Estimates from a network trained on simulations for materials that may not exist.

ML-r²SCAN gives K2TaF7 [C2/c] (remark: without LO-TO splitting) a highest Γ-point phonon frequency of 661 cm⁻¹.
ML-r2SCANh gives Mg₃ZnSb₂TeS₆ [P-1, No. 2] (remark: without LO-TO splitting) a highest Γ-point phonon frequency of 365 cm⁻¹.
ML-r2SCAN+U+rVV10 gives Mn₂FeSbO₆ [P2₁/c, No. 14] (remark: without LO-TO splitting) a highest Γ-point phonon frequency of 711 cm⁻¹.
ML-r²SCAN gives ScIn(AsO₄)₂ [P1, No. 1] (remark: without LO-TO splitting) a highest Γ-point phonon frequency of 914 cm⁻¹.
ML-r²SCAN predicts that Sm3Bi6At3Se8S4 [P21/c] (remark: without LO-TO splitting) has a highest Γ-point phonon frequency of 282 cm⁻¹.
ML-r2SCAN+rVV10 gives CdInGaTeS₃ [P1, No. 1] (remark: without LO-TO splitting) a highest Γ-point phonon frequency of 337 cm⁻¹.
ML-PBE0 gives Ga(OH)₃ [R-3, No. 148] (remark: without LO-TO splitting) a highest Γ-point phonon frequency of 3455 cm⁻¹.
ML-r2SCAN+U predicts that Ni₂CrS₃ [Cc, No. 9] (remark: without LO-TO splitting) has a highest Γ-point phonon frequency of 404 cm⁻¹.
ML-r2SCAN+rVV10 predicts that Tl2CdTe2 [P21/c] (remark: without LO-TO splitting) has a highest Γ-point phonon frequency of 148 cm⁻¹.
ML-r2SCAN+U predicts that Ba₃Fe₃NpSi₂O₁₄ [P321, No. 150] (remark: without LO-TO splitting) has a highest Γ-point phonon frequency of 965 cm⁻¹.
ML-r²SCAN gives Cs₃RbBi₂O₅ [Pm, No. 6] (remark: without LO-TO splitting) a highest Γ-point phonon frequency of 632 cm⁻¹.
ML-r2SCAN+rVV10 predicts that TaGe₈Te₈Pt₄O₇ [P2₁/m, No. 11] (remark: without LO-TO splitting) has a highest Γ-point phonon frequency of 759 cm⁻¹.
ML-r²SCAN gives GdN [P2₁/c, No. 14] (remark: without LO-TO splitting) a highest Γ-point phonon frequency of 391 cm⁻¹.
ML-r²SCAN gives La₂Ta₂O₇Cl₂ [P4₂/m, No. 84] (remark: without LO-TO splitting) a highest Γ-point phonon frequency of 842 cm⁻¹.
ML-r2SCAN+rVV10 predicts that K₂MgSe₂ [Ibam, No. 72] (remark: without LO-TO splitting) has a highest Γ-point phonon frequency of 322 cm⁻¹.
ML-r2SCAN+U gives Ba₂CaTiO₅ [Ima2, No. 46] (remark: without LO-TO splitting) a highest Γ-point phonon frequency of 728 cm⁻¹.
ML-r²SCAN gives SrMgF₆ [P-1, No. 2] (remark: without LO-TO splitting) a highest Γ-point phonon frequency of 577 cm⁻¹.
ML-r²SCAN predicts that PdBaF₆ [P-1, No. 2] (remark: without LO-TO splitting) has a highest Γ-point phonon frequency of 600 cm⁻¹.
ML-r²SCAN predicts that LaYIrO6 [P-31c] (remark: without LO-TO splitting) has a highest Γ-point phonon frequency of 714 cm⁻¹.
ML-HSE06 gives Y8GaAl7O24 [R-3] (remark: without LO-TO splitting) a highest Γ-point phonon frequency of 776 cm⁻¹.
ML-r²SCAN gives IrIn8O8 [Fm-3m] (remark: without LO-TO splitting) a highest Γ-point phonon frequency of 605 cm⁻¹.
ML-r²SCAN gives AcAlWO₆ [P1, No. 1] (remark: without LO-TO splitting) a highest Γ-point phonon frequency of 887 cm⁻¹.
ML-r2SCAN+U gives Sr3FeO4F [I4/mcm] (remark: without LO-TO splitting) a highest Γ-point phonon frequency of 692 cm⁻¹.
ML-r²SCAN gives glaserite-type Rb₃NaRu₂O₈ (remark: without LO-TO splitting) a highest Γ-point phonon frequency of 874 cm⁻¹.
ML-r²SCAN predicts that Fe₇CuW₃C₄ [Cmcm, No. 63] (remark: without LO-TO splitting) has a highest Γ-point phonon frequency of 760 cm⁻¹.
ML-r²SCAN predicts that CuCrF₅ [C2/c, No. 15] (remark: without LO-TO splitting) has a highest Γ-point phonon frequency of 634 cm⁻¹.
ML-r²SCAN predicts that La₁₂WMo₃Te₂O₃₆ [P1, No. 1] (remark: without LO-TO splitting) has a highest Γ-point phonon frequency of 860 cm⁻¹.
ML-HSE06 predicts that Be₆P₂O₁₁ [P1, No. 1] (remark: without LO-TO splitting) has a highest Γ-point phonon frequency of 1175 cm⁻¹.
ML-r²SCAN gives NaBeN [P2₁3, No. 198] (remark: without LO-TO splitting) a highest Γ-point phonon frequency of 1032 cm⁻¹.
ML-r²SCAN gives CaMgSi [Pnma, No. 62] (remark: without LO-TO splitting) a highest Γ-point phonon frequency of 308 cm⁻¹.
ML-r²SCAN gives CdZnGa4S8 [Cmmm] (remark: without LO-TO splitting) a highest Γ-point phonon frequency of 409 cm⁻¹.
ML-r²SCAN gives YAgO₂F₂ [P-4, No. 81] (remark: without LO-TO splitting) a highest Γ-point phonon frequency of 677 cm⁻¹.